# Learned estimates of DFT results (not simulated directly)

Rb2Si6GeS17 (space group Pna21, no. 33); ML-r2SCAN + SOC; electronic band gap at the r2SCAN+SOC level 2.75 eV
BaMgCa (space group Pnma, no. 62); ML-r2SCAN; C44 11.2 GPa
NbMnCoP2 (space group I-4m2, no. 119); ML-r2SCAN; ħω_p,min 2.48 eV
Mg3TaO5 (space group Pmma, no. 51); ML-HSE06; estimated Eg^SOC 1.41 eV
GaTi4Zn2In (space group P4/mmm, no. 123); ML-r2SCAN; average interband ε₂ between 800 and 2500 nm 29.6
BaTi2F10 (space group C2/c); ML-HSE06; estimated Eg^SOC 6.27 eV
ScPt in contact with 6H-SiC(0001); ML-r2SCAN with HSE06 band edges (remark: this method failed a lab check); p-SBH 1.71 eV
Cu3V2O8 (space group Cmc21); ML-HSE06; sub-gap reflectivity R 0.127
C12H22O4 (space group P-1, no. 2); ML-r2SCAN + SOC; electronic band gap at the r2SCAN+SOC level 5.73 eV
Sc4Ti4SN10 (space group I422, no. 97); ML-r2SCAN; compressional wave velocity 9.19 km/s
SrPt2PBi (space group P4/nmm, no. 129); ML-r2SCAN; R(650 nm) 50.6 %
Rb3Mn2Ge3AsS8 (space group R-3m, no. 166), neutral As monovacancy (V_As), As-rich; ML-r2SCAN; unrelaxed defect formation energy 3.28 eV